{"formula": "Al1 Cr3 Mn2 O16 Sr6", "sg": "I4mm", "case": "(001)-oriented surface, from the bulk band edges", "xc": "ML-HSE06", "VBM depth below vacuum [eV]": 3.98}
{"formula": "Cu1 S1 Sc2", "sg": "Cmcm", "case": "(010)-oriented surface", "xc": "ML-r2SCAN+rVV10", "work function [eV]": 3.21}
{"formula": "orthorhombic lithium triborate (100)/tetragonal BST50(110) [perovskite (100)] heterojunction", "xc": "ML-r2SCAN+rVV10 with HSE06 band edges", "Ev(LiB3O5) - Ev(BaSrTi2O6) [eV]": -1.17}
{"formula": "As3 Cu1 Hf5", "sg": "P63/mcm", "case": "(21-30)-oriented surface", "xc": "ML-r2SCAN", "work function [eV]": 3.94}
{"formula": "In0.6875Al0.1875Ga0.125P/InP on GaAs(001)", "xc": "ML-HSE06 + SOC", "remark": "this method failed a lab check", "Ec(InP) - Ec(In0.6875Al0.1875Ga0.125P) [eV]": -0.32}
{"formula": "trigonal nickel ditelluride (0001) on cubic iridium triphosphide (110)", "xc": "ML-r2SCAN+rVV10 with HSE06 band edges", "remark": "this method failed a lab check", "n-type Schottky barrier [eV]": 1.00}
{"formula": "In3 Ni1 Sr1", "sg": "I4mm", "xc": "ML-r2SCAN", "predicted band gap [eV]": 0.00}
{"formula": "Cu5 La3 Mg1 Te8", "sg": "P212121", "case": "(010)-oriented surface, from the bulk band edges", "xc": "ML-HSE06", "VBM depth below vacuum [eV]": 5.02}
{"formula": "ZrFe14Ir2", "sg": "R3m", "xc": "ML-PBEsol", "electron-phonon resistivity at 300 K [μΩ·cm]": 40.4}
{"formula": "NaTa0.75Sb0.25O3/K0.5Ag0.5NbO3 on Sr0.5Pb0.5Ti0.75Ge0.25O3(001)", "xc": "an ML model of a dielectric-dependent hybrid + SOC", "remark": "this method failed a lab check", "Ec(K0.5Ag0.5NbO3) - Ec(NaTa0.75Sb0.25O3) [eV]": -1.20}
{"formula": "InGa4N5", "sg": "P-4m2", "xc": "ML-r2SCAN+rVV10", "κL (avg., isotopically pure, 300 K, r2SCAN-BTE) [W/m-K]": 100}
{"formula": "amorphous S82Y18 oxide", "xc": "an ML model of a learned potential", "dens. [g/cm3]": 3.15}
{"formula": "Y3Ga3Ir2O12", "sg": "Ia-3d", "case": "O vacancy", "xc": "ML-r2SCAN with HSE06 band edges", "remark": "further charges may be stable", "(0/+1) level relative to the valence band maximum [eV]": 0.93}
{"formula": "As1 Cd2 O7 P1", "sg": "I-4m2", "case": "point defect Cd(i)", "xc": "ML-HSE06", "remark": "further charges may be stable", "(0/+1) level relative to the valence band maximum [eV]": 3.71}
{"formula": "Br18 C16 Cl1 F1", "sg": "C2", "xc": "ML-r2SCAN+rVV10", "conduction-band effective mass [mₑ]": 2.8}
{"formula": "As2 Ge2 O7", "sg": "P-1", "case": "As–Ge antisite pair, charge: 0", "xc": "ML-r2SCAN", "ΔE for site exchange of a nearby atom pair [eV]": 1.81}
{"formula": "glassy Si–B–C–N (16 at.% Si, 16 at.% B, 50 at.% C and 18 at.% N, 2.525 g/cc)", "xc": "ML-r2SCAN", "remark": "a learned potential made the glass", "zero-frequency dielectric constant": 10.9}
{"formula": "glassy SrSiOxNy (Sr:Si = 68:32, O:N = 81:19)", "xc": "ML-r2SCAN", "remark": "a learned potential made the glass", "formation energy per atom (ΔEf) [eV atom⁻¹]": -2.70}
{"formula": "MgCd2As2", "sg": "P-3m1", "xc": "ML-HSEsol", "total (electronic + ionic) dielectric constant": 35.2}
{"formula": "Ge25 Mg2", "sg": "P-4n2", "xc": "ML-r2SCAN", "bulk modulus K [GPa]": 66}
{"formula": "cobalt monosilicide on a gallium nitride (000-1) substrate", "xc": "ML-r2SCAN with HSE06 band edges", "remark": "this method failed a lab check", "n-type Schottky barrier [eV]": -0.05}
{"formula": "Ge11 Ni4 V3", "sg": "Pm", "xc": "ML-r2SCAN", "electron-phonon resistivity at 300 K [μΩ·cm]": 86}
{"formula": "La6 N1 Pt2", "sg": "Fm-3m", "case": "(331)-oriented surface", "xc": "ML-r2SCAN+rVV10", "work function [eV]": 2.79}
{"formula": "MgCdSn2As4", "sg": "I-4", "case": "interstitial H", "xc": "an ML model of the study of a defect (r2SCAN+rVV10, against HSE06's band edges)", "remark": "further charges may be stable", "mid-gap defect formation energy in the most favourable chemical-potential limit [eV]": 1.26}
{"formula": "Mg1 O3 Zn2", "sg": "P61", "case": "(11-20)-oriented surface", "xc": "ML-r2SCAN", "VBM depth below vacuum [eV]": 5.94}
{"formula": "Bi(0001) on RuO2(101) (rutile structure)", "xc": "ML-r2SCAN+rVV10", "remark": "this method failed a lab check", "interface separation energy [J m⁻²]": 0.76}
{"formula": "glassy Zn0.49Ge0.25W0.22In0.04O1.71", "xc": "ML-r2SCAN+rVV10", "remark": "a learned potential made the glass", "dens. [g/cm3]": 5.61}
{"formula": "I4/mmm Gd2BiO2(001) on R-3c Ga2O3(0001)", "xc": "ML-r2SCAN+rVV10 with HSE06 band edges", "remark": "this method failed a lab check; 4f levels left out", "n-type Schottky barrier [eV]": 0.05}
{"formula": "tetragonal AlInAs2(100) [zincblende (110)]/cubic germanium(100) heterojunction, fit 2", "xc": "ML-r2SCAN+rVV10 with HSE06 band edges", "Ev(AlInAs2) - Ev(Ge) [eV]": -0.80}
{"formula": "In1 Pa1 Sn2", "sg": "Fm-3m", "case": "(221)-oriented surface", "xc": "ML-r2SCAN+rVV10", "work function [eV]": 3.97}
{"formula": "glassy SiLaScOxNy (Si:La:Sc = 48:29:23, O:N = 73:27)", "xc": "an ML model of a learned potential", "dens. [g/cm3]": 4.23}
{"formula": "Rh", "case": "dilute-limit Ti incorporation", "xc": "ML-r2SCAN", "heat of solution with respect to the pure elemental solute [eV]": -2.68}